Values estimated by a neural network for materials that may not exist (not calculations).

[an ML model of a dielectric-dependent hybrid + SOC] β-In0.5Al1.5O3/β-AlGa0.5In0.5O3 heterostructure on β-Al0.25Ga1.75O3(−201) (remark: this method failed a lab check): conduction band discontinuity ΔEc (positive if higher in β-AlIn0.5Ga0.5O3) = -0.72 eV
[an ML model of a dielectric-dependent hybrid + SOC] SrSn0.75Zr0.25O3/PbTi0.5Sn0.5O3 heterostructure on SrTiO3(001) (remark: this method failed a lab check): conduction band discontinuity ΔEc (positive if higher in PbSn0.5Ti0.5O3) = -1.11 eV